Formula	Space group	Functional	Formation energy per atom [eV per atom]
Rb$_{3}$Bi$_{2}$H$_{9}$	P-3m1, no. 164	ML-r2SCAN+rVV10	-0.2
Li$_{3}$LuS$_{3}$	R-3, no. 148	ML-HSE06	-1.8
Fe7GeN	Pm	ML-r²SCAN	0.0
CuInGeSe$_{4}$	I-4, no. 82	ML-r2SCAN+rVV10	-0.4
Bi2PdHfSe6	P21/c	ML-r2SCAN+rVV10	-0.7
MgV$_{2}$Al	P6$_{3}$/mmc, no. 194	ML-r²SCAN	0.0
YTa$_{6}$C$_{3}$S$_{6}$	C2/m, no. 12	ML-r²SCAN	-1.2
EuTl$_{3}$Ni$_{3}$Au$_{3}$	P4mm, no. 99	ML-r²SCAN	-0.2
HfNb$_{8}$B$_{12}$	Immm, no. 71	ML-PBEsol	-0.9
SrCdO2	P-4m2	ML-r2SCAN+U	-2.0
PbTb₂I₂	P-3m1	ML-r2SCAN+rVV10	-1.2
Ga$_{2}$Si$_{2}$TeS$_{2}$	R3c, no. 161	ML-r²SCAN	-0.4
Na$_{3}$C$_{2}$Bi$_{4}$	Cccm, no. 66	ML-r2SCAN+rVV10	-0.1
NdCo₂As₂	I4/mmm	ML-r²SCAN	-0.7
LaScCo$_{2}$C$_{2}$	P2$_{1}$, no. 4	ML-r²SCAN	-0.3
Li$_{4}$Sr$_{4}$Sb$_{3}$As	P-62m, no. 189	ML-r2SCAN+rVV10	-1.1
HfSe$_{3}$	P2$_{1}$/m, no. 11	ML-HSE06+D3	-1.2
Mn$_{3}$Ni$_{12}$Si	P4/mmm, no. 123	ML-r²SCAN	-0.2
Ni$_{3}$(FeO$_{3}$)$_{2}$	C2/m, no. 12	ML-r2SCAN+U	-1.4
PbSr$_{8}$CaSi$_{4}$Se$_{8}$	Pmn2$_{1}$, no. 31	ML-r²SCAN	-1.7
BiPtTiO$_{6}$	P2$_{1}$/c, no. 14	ML-r2SCAN+rVV10	-1.7
CaAl$_{4}$Ge$_{2}$PbO$_{12}$	C2/c, no. 15	ML-r²SCAN	-2.7
Cs$_{2}$Li$_{2}$CdCl$_{6}$	C2/m, no. 12	ML-r2SCAN+rVV10	-2.0
Ca$_{6}$Co$_{6}$IBr$_{2}$	P-6m2, no. 187	ML-r²SCAN	-0.6